Machine-learning estimates, not calculations

When the nearest-neighbour configuration of N at an interstitial site and N at an interstitial site in monoclinic HfO2 is calculated with ML-estimated HSE06, the energy gain upon N_i(-3) + N_i(-3) → N_i–N_i(-6) is -1.05 eV.
We ran surrogate HSE06 on a boron atom occupying a silicon site paired with a Se_C substitution in 4H-SiC and found that its binding energy with pair and constituents neutral is 3.99 eV.